Estimated by a model fitted to DFT

α-quartz SiO2, substitutional B on the Si sublattice next to Ca substituting for Si
functional: ML-estimated HSE06
defect-pair binding energy for B_Si(-1) + Ca_Si(-2) → B_Si–Ca_Si(-3): -1.44 eV

anatase TiO2 [I41/amd], nearest-neighbor pair of Hf in place of one Ti atom and a Fe atom occupying a Ti site
functional: estimated HSE06
remark: shallow levels aren't counted
-1/-2 level relative to the VBM: 3.51 eV

zinc-blende CdTe [F-43m], complex of an iron atom occupying a cadmium site and a missing cadmium atom
functional: surrogate HSE06
remark: shallow levels aren't counted
transition level above valence band (-1/-2): 0.67 eV

CuAu-I ordered InGaAs2 [P-4m2], B_Ga substitutional defect in the first coordination shell of the Zn_Ga substitutional defect, an ordered alloy
functional: surrogate HSE06
binding energy for E_F pinned at mid-gap: 0 eV

wurtzite BeO [P63mc], complex of Y substituting for Be and Ca on the Be sublattice at nearest-neighbour separation
functional: ML-HSE06
binding energy (positive if they attract) (Fermi level at the conduction band's bottom): 0.98 eV

cuprite Cu2O, I_int [-1]
functional: ML-estimated HSE06
kinetic barrier to long-range diffusion: 0.36 eV

TiC [Fm-3m], In migration by the vacancy mechanism, rock-salt, on Ti's site, paired with a vacancy of Ti
functional: estimated r2SCAN
rate-limiting migration barrier: 5.39 eV

monoclinic HfO2, Te on O's site next to interstitial Li
functional: ML-HSE06
reaction energy gain for Te_O(0) + Li_i(+1) → Te_O–Li_i(+1): 0.3 eV

monoclinic ZrO2, Ba_Zr-Cl_i complex
functional: estimated HSE06
binding energy (positive if they attract) (Ba_Zr(-2) + Cl_i(+1) → Ba_Zr–Cl_i(-1)): 1.14 eV

cubic BAs [F-43m], missing As atom beside a Na atom occupying a B site
functional: ML-HSE06
remark: shallow levels aren't counted
0/-1 charge-state transition energy above the VBM: 0.69 eV

zinc-blende GaP, La occupying one Ga site directly beside the Ga vacancy
functional: estimated HSE06
pair binding energy for a Fermi level at mid-gap: 0.62 eV

hexagonal La2O3 [P-3m1], one Be atom in place of a host La atom directly beside C at a site normally held by La
functional: surrogate HSE06
remark: shallow levels aren't counted
transition level above valence band (0/-2): 4.07 eV

3C-SiC, Al on Si's site next to interstitial F
functional: ML-estimated HSE06
fixed-charge binding energy for Al_Si(-1) + F_i(+1) → Al_Si–F_i(0): 1.02 eV

hafnon, HfSiO4, Zn_Hf substitution beside substitutional Re on the Si sublattice
functional: ML-predicted HSE06
fixed-charge binding energy for Re_Si(+1) + Zn_Hf(-2) → Re_Si–Zn_Hf(-1): 1.18 eV

Ge [Fd-3m], lutetium migration by the vacancy mechanism, diamond-cubic, on Ge's site, paired with a vacancy of Ge, charge 0
functional: estimated r2SCAN
hopping barrier for long-range diffusion: 2.05 eV

beta-Si3N4, P on N's site next to interstitial O
functional: ML-HSE06
complex binding energy for total charge 0: 2.16 eV

wurtzite GaN [P63mc], nearest-neighbor pair of Sr at a Ga site and a Li atom occupying a Ga site
functional: ML-predicted HSE06
remark: shallow levels aren't counted
0/-2 ionization level above the VBM: 1.38 eV

alpha-Al2O3 [R-3c], Ga on the Al site next to Mo at an Al site
functional: surrogate HSE06
equilibrium binding energy at the valence band's top: -0.18 eV

silicon, C_Si-Mn_i pair
functional: surrogate HSE06
binding energy (attraction positive) for C_Si(0) + Mn_i(0) → C_Si–Mn_i(0): 0.19 eV

zinc-blende GaAs, H interstitial and one Lu atom in place of a host Ga atom side by side
functional: ML-estimated HSE06
pair binding energy (Lu_Ga(0) + H_i(-1) → Lu_Ga–H_i(-1)): 0.34 eV

GeO2 [P3121], C on interstitial sites [0], α-quartz
functional: ML-estimated r2SCAN
migration barrier: 2.12 eV

crystalline InGaZnO4, with Ga and Zn ordered in rows, complex of substitutional Hf on the In sublattice and a Re_In substitution
functional: ML-HSE06
binding energy evaluated at mid-gap: -0.62 eV

wurtzite ZnO, Ni atom at an interstitial site beside Sn substituting for Zn
functional: ML-HSE06
binding energy (positive if they attract) (Sn_Zn(+2) + Ni_i(0) → Sn_Zn–Ni_i(+2)): 0.08 eV

wurtzite AlN, Cd_Al-V_N complex
functional: ML-predicted HSE06
binding energy for all-neutral constituents: 5.23 eV